antimony(0001) bonded to molybdenum mononitride (10−10)
functional: ML-r2SCAN+rVV10
remark: this method failed a lab check
work of separation: 0.65 J/m²

rhombohedral ZrNbZn17 (R3m), (11-20) surface
functional: an ML model of the study of adsorption in HSE06+D4 (starting from r2SCAN's structures)
adsorption energy of H by HSE06+D4: -0.74 eV

amorphous C46B26N24H4 at 2.354 g/cm³
functional: ML-r2SCAN+rVV10
remark: a learned potential made the glass
formation energy: -0.12 eV/atom

orthorhombic CsSrLaHgTe4 (Cmcm)
functional: ML-r2SCAN+rVV10
remark: without LO-TO splitting
highest zone-center phonon: 155 cm⁻¹

cubic beryllium sulfide (110)/orthorhombic AlGaN2(010) [wurtzite (10-10)] heterostructure
functional: ML-r2SCAN+rVV10 with HSE06 band edges
valence offset (film less substrate): 0.60 eV

Cu2B2O3I2 (C2)
functional: ML-DFT-HSE06
predicted band gap: 3.16 eV

amorphous silicon tantalum lithium zirconium oxide (Si0.38Ta0.35Li0.19Zr0.08O1.89)
functional: ML-DFT-r2SCAN
remark: a learned potential made the glass
static dielectric constant: 10.2

ML gallium telluride/niobium(110)
functional: ML-r2SCAN+rVV10 with HSE06 band edges
remark: this method failed a lab check
electron barrier: 0.62 eV

Y2V4As3C3 (I-4)
functional: ML-DFT-PBEsol
bulk modulus: 151 GPa

trigonal ThSb9Pd17Pt5 (P-3m1)
functional: ML-DFT-r2SCAN
shear modulus: 27.9 GPa

monoclinic O3I7F (Cm)
functional: ML-r2SCAN+U+rVV10
hole mass: 1.39 m_e

lanthanum scandate/BiIn0.25Ga0.75O3 heterojunction on a (001) Ba0.5Ca0.5Zr0.5Hf0.5O3 substrate
functional: an ML model of a dielectric-dependent hybrid with spin–orbit coupling
remark: this method failed a lab check
hole barrier from the first layer into the second: -0.83 eV